Surrogate-model predictions

Task: estimate the ML-estimated r2SCAN result for Mn migration by the interstitial mechanism in HfO2 (P21/c) (monoclinic, charge 0).
Answer: migration barrier 2.65 eV

Task: estimate the ML-HSE06 result for a nearest-neighbor pair of an iron atom at an interstitial site and a carbon atom occupying an aluminum site in corundum (Al2O3) (remark: shallow levels aren't counted).
Answer: transition level above valence band (0/-1) 5.08 eV

Task: estimate the ML-predicted HSE06 result for a complex of the Mg_C substitutional defect and Be occupying one Si site at nearest-neighbour separation in 4H-SiC (remark: shallow levels aren't counted).
Answer: +1/0 thermodynamic level (from VBM) 0.73 eV